# ML estimates for possibly hypothetical materials

With ML-hybrid DFT (HSE06), we obtain for a (102)-oriented monoclinic SrGeTe3 surface (P21/c) (from the bulk band edges) a valence band maximum below the vacuum level of 5.11 eV. Calculations on K2Na4V6O18·6H2O (P-1) with ML-DFT (r2SCAN) yield a B_0 of 31.7 GPa. With ML-DFT (r2SCAN), we obtain for hexagonal Hg3Ge18O6N20 (P-6) an elastic shear modulus of 44.2 GPa. Calculations on a (10-10)-oriented hexagonal scandium cadmium phosphide Sc2CdP surface (P63/mmc) with ML-DFT (r2SCAN) yield a specific surface energy of 0.99 J m⁻². With ML-r2SCAN+rVV10 with HSE06 band edges, we obtain for CaZrO3(001) with a Cu(001) overlayer a Schottky barrier to the conduction band of 1.81 eV. Calculations on a neutral S vacancy (V_S) in tetragonal Ag2AlBS4 (I-4) (S-rich) with ML-DFT (r2SCAN) yield a formation enthalpy of 2.71 eV. With an ML model of a dielectric-dependent hybrid + spin-orbit coupling, we obtain for BaTiO3/La0.5Bi0.5In0.5Y0.5O3 on PrScO3(001) (remark: this method failed a lab check) a conduction-band edge of La0.5Bi0.5In0.5Y0.5O3 above that of BaTiO3 of 1.55 eV. Calculations on tetragonal Cu2CdGeSe4(001) on top of cubic GaAs(100) with ML-r2SCAN+rVV10 with HSE06 band edges yield a valence-band edge of Cu2CdGeSe4 above that of GaAs of -0.98 eV.